Output of a DFT surrogate for materials that may not exist (not simulated directly):

ML-r²SCAN run on tetragonal Ga4Ir3RhY2 (space group P-4m2) finished: ω_p = 4.02 eV
ML-r²SCAN run on Pt8Sn (space group I4/mmm) finished: ω_p = 5.71 eV
ML-r²SCAN run on hexagonal Zn2GaCa6 (space group P6/mmm) finished: ω_p = 2.80 eV
ML-r²SCAN run on rhombohedral Cr2W3V2 (space group R-3m) finished: ω_p = 5.21 eV
ML-r²SCAN run on hexagonal Y10As3Te3 (space group P-62m) finished: ω_p = 2.25 eV
ML-r²SCAN run on tetragonal Sn4Ir3NiMg2 (space group P-4m2) finished: ω_p = 3.79 eV
ML-r²SCAN run on Zr2Zn3Ag2 (space group Pnma) finished: ω_p = 3.01 eV
ML-r²SCAN run on La3NiRh6Pt2 (space group R-3m) finished: ω_p = 3.15 eV
ML-r²SCAN run on orthorhombic B2TaMo3 (space group Cmmm) finished: ω_p = 5.22 eV
ML-r²SCAN run on hexagonal Cu2La (space group P63/mmc) finished: ω_p = 3.76 eV
ML-r²SCAN run on Zr2Sc2InAu (space group R32) finished: ω_p = 2.52 eV
ML-r2SCAN+rVV10 run on Ba2CoP2 (space group C2/m) finished: ω_p = 1.10 eV
ML-r²SCAN run on Ni5Pd10B2 (space group Pmma) finished: ω_p = 3.35 eV
ML-r2SCAN, from the Fermi surface run on monoclinic CuU2 (space group C2/m) finished: average plasma frequency ω_p = 2.94 eV
ML-r²SCAN run on hexagonal In4AlRa (space group P6/mmm) finished: ω_p = 5.48 eV
ML-r²SCAN run on monoclinic Cu2Sb7Pd2Au8 (space group Pm) finished: ω_p = 4.89 eV
ML-r²SCAN run on cubic AuTaHo4S10 (space group F-43m) finished: ω_p = 0.63 eV
ML-r²SCAN run on orthorhombic Te2PdRhAu2 (space group Pnma) finished: ω_p = 3.13 eV
ML-r²SCAN run on Ca2LaZr3Pd16 (space group R-3m) finished: ω_p = 2.99 eV
ML-r²SCAN run on Mn2NbCoSiB4 (space group I-4m2) finished: ω_p = 2.50 eV
ML-r2SCAN+rVV10 run on monoclinic RhAgTe4 (space group P2/m) finished: ω_p = 2.91 eV
ML-r²SCAN run on monoclinic PtRh6Ge (space group C2/m) finished: ω_p = 3.59 eV
ML-r²SCAN run on monoclinic Zr8C4O3 (space group C2/m) finished: ω_p = 3.33 eV
ML-r²SCAN run on tetragonal MgSnMn6 (space group P4/mmm) finished: ω_p = 3.12 eV